Values estimated by a neural network for real and hypothetical materials

Task: estimate the ML-r²SCAN+rVV10 result for Sr6Sn2NS in P21/c.
Answer: predicted band gap 0.00 eV

Task: estimate the ML-r²SCAN+U result for a (110)-oriented surface of MgNiP$_{4}$O$_{12}$ in C2/c.
Answer: ionization potential (IP) 8.05 eV

Q: What does ML-r²SCAN+rVV10 give for samarium(III) bromide (SmBr$_{3}$) in Cmcm (remark: without LO-TO splitting)?
A: The highest optical phonon frequency at Γ is 178 cm-1.

Task: estimate the ML-DFT-PBEsol result for a neutral missing O atom in silver molybdate (Ag$_{2}$MoO$_{4}$) in P-1 (in the oxygen-rich limit).
Answer: formation energy E$_{f}$ 3.03 eV

Q: What does ML-r²SCAN+rVV10 with HSE06 band edges give for R-3c Zr3O(0001) on I-43m Ca4Al6O13(100) (remark: this method failed a lab check)?
A: The barrier height Φ$_{Bn}$ is 0.91 eV.

Task: estimate the ML-DFT-HSE06 result for a Ga substitutional on Cd in cadmium silicon arsenide (CdSiAs$_{2}$) in I-42d (remark: further charges may be stable).
Answer: (+/0) CTL above the VBM 1.46 eV

Task: estimate the ML-r²SCAN with HSE06 band edges result for YIr$_{2}$/Si(110), with S segregation (remark: this method failed a lab check).
Answer: barrier height Φ$_{Bn}$ 0.48 eV

Task: estimate the ML-r²SCAN+rVV10 with HSE06 band edges result for single-layer PtTe$_{2}$ in contact with Re(10-10) (remark: this method failed a lab check).
Answer: barrier height Φ$_{Bn}$ 1.15 eV

Task: estimate the ML-DFT-HSE06 result for a (001)-oriented surface of Li$_{2}$HfB$_{3}$N$_{5}$ in Pmm2 (from the bulk band edges).
Answer: ionization potential (IP) 4.24 eV

Q: What does ML-DFT-r2SCAN give for Rb$_{2}$NaAlH$_{6}$ in R-3m?
A: The ε$_{s}$ is 7.0.

Q: What does ML-r²SCAN with HSE06 band edges give for a Mg substitutional on Sc in scandium tantalate (ScTaO$_{4}$) in Pnc2 (remark: further charges may be stable)?
A: The (+/0) CTL above the VBM is 0.77 eV.

Task: estimate the ML-r²SCAN+rVV10 result for Re(0001) on a TiO2-ended SrTiO$_{3}$(001) substrate (remark: this method failed a lab check).
Answer: work of interfacial separation per unit area 1.79 J/m^2

Task: estimate the ML-r²SCAN+rVV10 result for P-3m1 Pr2O3(0001) on P-3m1 MgBr2(0001) (remark: this method failed a lab check).
Answer: interface separation energy 0.27 J/m^2

Q: What does ML-r²SCAN+rVV10 with HSE06 band edges give for Al on Sn's site in SnSeS in P3m1 (remark: further charges may be stable)?
A: The (0/-) CTL above the VBM is 0.57 eV.

Q: What does ML-r²SCAN+rVV10 with HSE06 band edges give for single-layer GaTe in contact with Ag(111) (remark: this method failed a lab check)?
A: The barrier height Φ$_{Bn}$ is 0.42 eV.

Q: What does ML-r²SCAN+U give for CoNb2O6 in C2/m?
A: The hole effective mass m$_{h}$* is 5.7 m₀.